Q: What does ML-r2SCAN+rVV10 give for Nb16CsSi4Te16 (space group C2/m, No. 12)?
A: The net spin moment is 0.000 μ_B/atom.

Q: What does ML-r2SCAN+rVV10 give for Y4MnS7 (space group C2/m, No. 12)?
A: The predicted slope of the minimum direct gap vs. ln(V/V0) is 4.13 eV.

Q: What does ML-r2SCAN give for Ni3CoFe12N8 (space group Cmmm, No. 65)?
A: The C11 is 341 GPa.

Q: What does ML-HSE06 give for the (001) surface of NiBeO2 (space group I-42d) (from the bulk band edges)?
A: The electron affinity (EA) is 3.07 eV.